Within ML-PBE0, monoclinic Dy₂Ti₂TaAsO₁₂ [P2] (remark: without LO-TO splitting) is found to have a top zone-centre optical mode of 834 1/cm.
tetragonal NbV₂AgAs₂Pd₁₆ [P4/mmm] was studied in ML-r2SCAN, where its shear modulus of elasticity equals 65 GPa.